A fitted model's guesses for known or invented materials.

Calculations on the Na/AlN(0001) metal-semiconductor junction with ML-r²SCAN with HSE06 band edges (remark: this method failed a lab check) yield an electron Schottky barrier of 1.66 eV.
Calculations on the TiCu/ZnTe(001) metal-semiconductor junction with ML-r²SCAN with HSE06 band edges (remark: this method failed a lab check) yield an electron Schottky barrier of 1.14 eV.
With ML-r²SCAN with HSE06 band edges, we obtain for the YCu5/AlN(10-10) metal-semiconductor junction (remark: this method failed a lab check) an electron Schottky barrier of 2.60 eV.
Calculations on the Hf2Ni/H-terminated diamond(100) metal-semiconductor junction with ML-r²SCAN with HSE06 band edges (remark: this method failed a lab check) yield an electron Schottky barrier of 4.47 eV.